Estimates, from a fitted model

# ML-estimated melting point T_m [kelvins]; ML-estimated bulk modulus [GPa]; ML-estimated Young modulus [gigapascals]
Ta3N4 2400, 289, 440
Ba2LiScO4 1900, 86, 110
orthorhombic Pr3Tl5 (Cmcm) 1300, 54, 59
rhombohedral La2GeCl2 (R-3m) 1400, 33.8, 47
Li2Eu0.84K1.16Ta3O10 1800, 128, 190
SN2 280, 8.9, 14
Cmcm ErNa 870, 19.8, 21
cubic ZnCr (Pm-3m) 1400, 111, 130
K3Mn3Si4 1100, 31.1, 50
Gd26Os8Mg9 1200, 59, 71
MoF2 1100, 57, 56
V2Pt 2000, 237, 250
Na2Ti0.1Sn0.9O3 1500, 84, 120
TmBiO3 1700, 90, 120
TlOCaN 1200, 69, 80
orthorhombic NaRbSe (Pnma) 1100, 21.4, 28